Note: every value here is a machine-learned estimate of the named method's result; none was calculated or measured. Some random noise has been added.

The predicted E<sub>bind</sub> (energy released on pairing) for neutral pair from neutral constituents for a substitutional Ta impurity at the In site complexed with a Fe interstitial defect (Ta<sub>In</sub>–Fe<sub>i</sub>) in CuAu-type InGaAs<sub>2</sub> (modeled as an ordered alloy), using ML-HSE06, is 1.3 eV.
In ML-HSE06, the Eb for neutral pair from neutral constituents (energy released on pairing) associated with the zirconium–platinum complex (Zr(Cu)–Pt(i)) in Cu2 O1 (Pn-3m) is about 2.72 eV.
For F(Sb)–Ta(i) in zinc-blende GaSb (F-43m), the binding energy Eb (positive if bound) for neutral pair from neutral constituents expected from ML-HSE06 is 2.29 eV.
The short answer is that the ML-HSE06 binding energy (positive if they attract) (between neutral defects) for a magnesium–copper defect pair (Mg<sub>Ga</sub>–Cu<sub>i</sub>) in GaN is about 3.17 eV.
In ML-HSE06, the E$_{b}$ (positive means attraction) for neutral defects associated with a vacancy of O next to F on O's site in HfSiO4 (I41/amd) is 0.6 eV.
Applied to the Fe–Pt complex (Fe_Ti–Pt_i) in rutile TiO2 (P42/mnm, no. 136), ML-HSE06 gives the pair binding energy for neutral pair from neutral constituents (energy cost of separating the pair) as about 3.6 eV.
For a vacancy of O next to interstitial Ni in rhombohedral LaAlO3 (R-3c), the ML-HSE06 association energy (> 0 is attractive) for neutral defects is 2.8 eV.
Question: For Re on In's site next to Se on P's site in zinc-blende InP (F-43m), what is the complex binding energy for neutral defects (positive means attraction) in ML-HSE06? Answer: about 0.0 eV.
If ML-HSE06 is used for La on Sn's site next to interstitial C in rutile SnO2 (P42/mnm), the resulting Eb (neutral defects, energy released on pairing) is 2.2 eV.
In this work, the binding energy (positive if they attract) (between neutral defects) for a vacancy of Si next to Sr on Si's site in beta-Si3N4 (P63/m) at the ML-HSE06 level is about 5.00 eV.
